# A fitted model's guesses for known or invented materials (not first-principles results)

Calculations on CaGeS2 in P21/m with ML-r²SCAN+rVV10 shifted to the HSE06 gap yield a predicted onset above band gap of 0.024 eV.

With ML-r2SCAN, we obtain for AgSi in #62 a predicted band gap with spin-orbit coupling of 0.01 eV.

Calculations on Ga6Rh6Zr in #71 with ML-r2SCAN yield a formation energy with spin-orbit coupling of -0.66 eV/atom.

Calculations on InLa5Se4 in #87 with ML-r²SCAN+rVV10 yield a reflectance (550 nm) of 33.2 %.